Estimated by a model fitted to DFT

P63/mmc Tc(10-11) on Pnma NiSi(001); ML-r²SCAN+rVV10; ideal work of separation: 4.69 J/m^2